Values estimated by a neural network for known or invented materials (not simulated directly)

[ML-r2SCAN+U] KTbCr2O8 (R3, no. 146) (remark: 4f levels left out): predicted bandgap = 2.9 eV
[ML-r2SCAN] Ta3Ir4Zn (P4/mmm, no. 123): predicted bandgap = 0.0 eV